| compound | method | remark | electron barrier [eV] |
|---|---|---|---|
| arsenene monolayer on an Au(111) electrode | ML-r2SCAN+rVV10 with HSE06 band edges | this method failed a lab check | 0.7 |